Estimates, from a fitted model

For each compound: ML-estimated formation energy [eV/atom]; ML-estimated H_V [GPa]; ML-estimated heat conductivity [W/(cm K)]; ML-estimated Debye temperature Θ_D [K]
Pnma NaMgCl3 -2.2 0.76 0.0149 310
Ta1.97Nb0.03F0.94 -1.2 8 0.098 290
Pmn21 Cu3Te4As -0.08 2.1 0.060 220
Li2H2MoO5 -1.9 2.2 0.0246 360
DyYbO3 -3.8 9 0.0357 400
cesium dibromoiodide -1.2 0.42 0.00413 100
niobium monoselenide -0.78 4.6 0.206 350
manganese carbodiimide -0.21 4.6 0.087 410
EuBrS -2.1 1.8 0.0171 200
SrAs2S6 -0.61 1.7 0.0151 230
ZrFe -0.19 5.0 0.459 390
SiGeO4 -2.6 10 0.081 460
zirconium tetrabromide -1.6 0.73 0.0093 130
RhSi3 -0.15 9 0.173 440
Ge2SeS2N2 -0.07 2.2 0.0314 240
Cs10Li3Sb3W2Cl30 -1.7 0.9 0.00351 150